Machine-learning estimates, not calculations

estimated r²SCAN+rVV10 run on P6/mmm ThNi2(0001) on P21/m Nb2Se3(10-1) finished: work of separation = 1.93 J/m²
estimated r²SCAN+rVV10 run on trigonal Sb2Te(0001)/cubic Al(111) finished: work of separation = 0.7 J/m²
estimated r²SCAN+rVV10 run on rhombohedral RbHoS2(0001)/orthorhombic Ba3P4(010) finished: work of separation = 0.58 J/m²
estimated r²SCAN+rVV10 run on Pnma Cr3C2(001) on Pm-3m ScPt3(100) finished: work of separation = 4.83 J/m²